# Output of a DFT surrogate for real and hypothetical materials (not calculations)

Calculations on a-(Ga2O3)0.691(In2O3)0.127(SiO2)0.182 with ML-r²SCAN+rVV10 (remark: a learned potential made the glass) yield a mass density ρm of 5.16 g/cm3.
Calculations on Na2CaThF8 [I-4m2, #119] with ML-HSE06 yield a predicted VBM–CBM gap of 9.23 eV.
Calculations on Cl_O in Ba3Al4O9 [P-1, #2] with ML-DD-RSH-CAM (remark: further charges may be stable) yield a (0/-1) defect level above the top of the valence band of 6.81 eV.
With ML-r²SCAN+rVV10, we obtain for Cs3Gd3Ga14Pt3Se28 [C2/c, #15] (remark: without LO-TO splitting) a highest-frequency Γ mode without LO–TO splitting of 305 cm^-1.